Q: What does ML-r²SCAN+rVV10 give for C12H32Se2Ge4 [#2]?
A: The electron band mass is 1.08 m_e.

Q: What does ML-r2SCAN meta-GGA give for the molybdenum ruthenium silicide MoRuSi3 [#186]?
A: The ΔH_f is -0.38 eV per atom.

Task: estimate the ML-RPBE result for a (10-10) slab of Zr4Ge2AsN [#194].
Answer: energy of nitrogen adsorption with the revised Perdew–Burke–Ernzerhof (RPBE) functional -0.59 eV

Task: estimate the ML-r2SCAN meta-GGA result for ordered Ba0.75Sr2.25WO6 [#148].
Answer: effective mass of holes 11.7 m_e

Q: What does ML-r2SCAN meta-GGA give for amorphous Ca97Ti3 oxide (remark: a learned potential made the glass)?
A: The low-frequency dielectric constant is 13.9.

Task: estimate the ML-HSE06 hybrid DFT result for a N-on-Se substitution in Cu2HfTe2Se [#12] (remark: further charges may be stable).
Answer: E(0/-1) - E_VBM 0.02 eV

Task: estimate the ML-r²SCAN+rVV10 with HSE06 band edges result for Ca3BiN(110) [Pm-3m] with a SrBiO3(010) [P2_1/c] overlayer.
Answer: valence band offset E_v(SrBiO3) − E_v(Ca3BiN) -1.34 eV

Task: estimate the ML-r2SCAN meta-GGA result for antimony in copper at 450 K.
Answer: Gibbs energy of GB segregation -0.75 eV

Task: estimate the ML-r²SCAN with HSE06 band edges result for Lu5Si3 on Si(111), with segregated Li (remark: this method failed a lab check).
Answer: n-SBH 0.23 eV

Q: What does ML-r2SCAN meta-GGA give for a (102) slab of hafnium nickel germanide HfNi9Ge2 [#123]?
A: The work function is 4.55 eV.

Q: What does ML-r2SCAN meta-GGA give for amorphous hafnium aluminum tungsten oxide (Al/(Hf+Al+W) = 0.26, W/(Hf+Al+W) = 0.17) (remark: a learned potential made the glass)?
A: The low-frequency dielectric constant is 14.6.

Q: What does ML-r²SCAN+rVV10 give for CuAlO2(01-12) [R-3m] on top of CaSe(100) [Fm-3m] (remark: this method failed a lab check)?
A: The work of separation per unit area is 0.56 J/m2.